Rough figures, taken from calculations and perturbed at random

| Formula | Symmetry | System | Theory | Energy barrier for three-dimensional migration [eV] |
|---|---|---|---|---|
| STO (SrTiO₃) | I4/mcm | Sᵢ diffusion, tetragonal, q=0 | approximate DFT (r2SCAN) | 1.27 |